Estimates for ideal, clean interfaces

Calculations on hexagonal Ti (10-10) with a tetragonal MoSi2 (001) overlayer with surrogate r2SCAN+rVV10 yield a separation work of 4.67 J/m². Calculations on cubic KCl (110) with a cubic Co2MnSi (110) overlayer with surrogate r2SCAN+rVV10 (remark: this method failed a lab check: work of separation) yield a separation work of 0.45 J/m². With surrogate r2SCAN+rVV10, we obtain for Pm-3m RuAl(110) on P3221 SiO2(10-11) (remark: this method failed a lab check: work of separation) a separation work of 2.15 J/m². Calculations on the Ce (111)/Ta-terminated TaN (0001) (ε-TaN structure) interface with surrogate r2SCAN+rVV10 (remark: this method has passed no lab check, and failed one on pairs that react) yield an ideal work of separation (W_sep) of 3.99 J/m².